Machine-learning estimates, not calculations

Pm-3m CoAl(110) on Pnma La2TiO5(100) by ML-r²SCAN+rVV10 (remark: this method failed a lab check: work of separation) → work of separation 1.5 J/m²
Cmcm NiB(111) on Pm-3m LaZn(110) by ML-r²SCAN+rVV10 → work of separation 3 J/m²
P42/nmc HfO2(100) on I41/a ZrGeO4(112) by ML-r²SCAN+rVV10 → work of separation 1.3 J/m²
V3B4 (112) (Immm) deposited on LaBi (100) (Fm-3m) by ML-r²SCAN+rVV10 → work of separation 1.7 J/m²
Pd2Ge (10-10) (P-62m) deposited on BaHCl (001) (P4/nmm) by ML-r²SCAN+rVV10 (remark: this method failed a lab check: work of separation) → work of separation 0.6 J/m²
Fm-3m Ba2MgWO6(110) on F-43m InP(110) by ML-r²SCAN+rVV10 → work of separation 0.7 J/m²
CrB (010) (Cmcm) deposited on LaH2 (111) (Fm-3m) by ML-r²SCAN+rVV10 → work of separation 2.2 J/m²
Pt (111) deposited on Y-terminated YB2 (11−21) (aluminium diboride structure) by ML-r²SCAN+rVV10 (remark: this method has passed no lab check, and failed one on pairs that react) → work of separation 4.3 J/m²
NaNO3 (10-14) (R-3c) deposited on AlN (10-10) (P6_3mc) by ML-r²SCAN+rVV10 → work of separation 1.2 J/m²
NbRu (101) (P4/mmm) deposited on Pt6Si5 (001) (P2_1/m) by ML-r²SCAN+rVV10 → work of separation 4.2 J/m²
CaP (10-10) (P-62m) deposited on KNbO3 (010) (Amm2) by ML-r²SCAN+rVV10 → work of separation 1.3 J/m²
Cu (111) deposited on Ta2B (101) (CuAl2 structure) by ML-r²SCAN+rVV10 (remark: this method has passed no lab check, and failed one on pairs that react) → work of separation 3.9 J/m²
Ni3Sn4 (001) (C2/m) deposited on Pd (111) (Fm-3m) by ML-r²SCAN+rVV10 → work of separation 3.3 J/m²
LaMg3 (110) (Fm-3m) deposited on YB12 (110) (Fm-3m) by ML-r²SCAN+rVV10 → work of separation 3.9 J/m²
Fm-3m Th(100) on Pm-3n Nb3Pt(100) by ML-r²SCAN+rVV10 → work of separation 3.3 J/m²
SrHg (100) (Pm-3m) deposited on Ni2B (101) (I4/mcm) by ML-r²SCAN+rVV10 → work of separation 2.7 J/m²
Cmcm CaAg(001) on R-3m Cs2O(10-14) by ML-r²SCAN+rVV10 (remark: this method failed a lab check: work of separation) → work of separation 0.9 J/m²
MnAs (10-10) (P6_3/mmc) deposited on Bi2GeO5 (100) (Cmc2_1) by ML-r²SCAN+rVV10 (remark: this method failed a lab check: work of separation) → work of separation 1.3 J/m²
BaZnO2 (10-12) (P3_121) deposited on InGaO3 (11-20) (P6_3/mmc) by ML-r²SCAN+rVV10 → work of separation 2 J/m²
RuSb2 (110) (Pnnm) deposited on KCuO2 (010) (Cmcm) by ML-r²SCAN+rVV10 → work of separation 0.4 J/m²
Au (110) (Fm-3m) deposited on MgWO4 (010) (P2/c) by ML-r²SCAN+rVV10 (remark: this method failed a lab check: work of separation) → work of separation 0.6 J/m²
KPrS2 (0001) (R-3m) deposited on Bi2Te3 (0001) (R-3m) by ML-r²SCAN+rVV10 → work of separation 0.3 J/m²
Ta2Si (101) (I4/mcm) deposited on SrHg (100) (Pm-3m) by ML-r²SCAN+rVV10 → work of separation 2.1 J/m²
Fm-3m Ir2P(111) on R3m NiS(02-21) by ML-r²SCAN+rVV10 → work of separation 2.4 J/m²
RbBr (100) (Fm-3m) deposited on FeF2 (110) (P4_2/mnm) by ML-r²SCAN+rVV10 → work of separation 0.4 J/m²
I-42d CuPN2(100) on P42/mnm MgF2(100) by ML-r²SCAN+rVV10 → work of separation 0.7 J/m²
Pm-3m ScRh3(110) on P63/mmc Ti2InN(0001) by ML-r²SCAN+rVV10 → work of separation 5.5 J/m²
Pnma Ni3B(001) on P63/mmc Tm(10-11) by ML-r²SCAN+rVV10 → work of separation 4.3 J/m²
P-62m TaN(11-20) on R-3m RbErS2(10-14) by ML-r²SCAN+rVV10 (remark: this method failed a lab check: work of separation) → work of separation 0.7 J/m²
NaMgF3 (001) (Pnma) deposited on LaTaO4 (100) (P2_1/c) by ML-r²SCAN+rVV10 → work of separation 1 J/m²
YNi2 (111) (Fd-3m) deposited on PrB6 (111) (Pm-3m) by ML-r²SCAN+rVV10 → work of separation 2.6 J/m²
Cd (10-10) (P6_3/mmc) deposited on K2O (111) (Fm-3m) by ML-r²SCAN+rVV10 (remark: this method failed a lab check: work of separation) → work of separation 0.5 J/m²